# Approximate values from a learned model for known or invented materials

We ran ML-r2SCAN+rVV10 with HSE06 band edges on a tetragonal Li$_{2}$CN$_{2}$(101)/cubic HfO$_{2}$(110) stack and found that its conduction offset (film less substrate) is 0.4 eV.